Estimates, from a fitted model

# ML-estimated thermal conductivity k [W/(cm K)]; ML-estimated volume per atom [Å³/atom]; ML-estimated bulk modulus B [GPa]; ML-estimated Debye temperature Θ_D [K]
Fe6GeSe11 | 0.022 19.1 64 296
CaEu3Cl11 | 0.012 25 33.5 210
Mg$_2$Ge$_{0.59}$Si$_{0.41}$ | 0.040 22 54 510
Sb2P3H3S9 | 0.015 22 14.7 199
NaLu(WO$_4$)$_2$ | 0.028 12.2 117 315
Y2Zr2O7 | 0.022 13.1 167 582
Zr0.8Y0.2O1.926 | 0.021 12.0 172 555
platinum(II) fluoride [No. 225] | 0.10 13.5 112 218
CuCo$_{0.4}$Si$_{1.6}$S$_4$ | 0.018 19.7 47.3 322
Tm$_4$Si$_2$Se$_3$O$_7$ | 0.025 14.8 117 350
antimony(V) bromide | 0.0079 37 7.8 107
K$_3$Ba$_2$FeSe$_5$ | 0.010 32 26.5 179
Mg$_9$Cu$_9$S$_{16}$ [No. 111] | 0.031 19.3 71 312
Mg5Te4Br2O12 | 0.020 16.0 43.2 305
Gd$_2$MgC$_2$ | 0.075 17.9 89 330
Sb3O5 | 0.031 16.2 29.5 277